Values estimated by a neural network (not simulated directly)

Formula & Symmetry & Case & Theory & Electron work function [eV] \\
\hline
triclinic Ag3RuS8 & P1 & (001)-oriented surface & ML-r2SCAN & 5.07 \\
orthorhombic Cu2Mg3Pt3 & Pmmm & (112)-oriented surface & ML-r2SCAN & 4.37 \\
K5Ba3Bi4Hf4O24 & P-42m & (110) surface & ML-r2SCAN & 5.52 \\
orthorhombic P2W3 & Cmmm & (101)-oriented surface & ML-r2SCAN & 4.62 \\
orthorhombic At4Cu2Ni2O3 & Immm & (101)-oriented surface & ML-r2SCAN & 5.19 \\
orthorhombic Co2CuN4NiY6 & Amm2 & (001)-oriented surface & ML-r2SCAN & 2.53 \\
rhombohedral B6BaC8Co12Cs & R-3m & (0001)-oriented surface & ML-r2SCAN & 1.77 \\
CaCu2B2 & Fddd & (311) surface & ML-r2SCAN & 3.66 \\